Formula; Symmetry; Functional; me* [m_e]
Sr2SnSbP; No. 11; ML-r²SCAN+rVV10; 0.212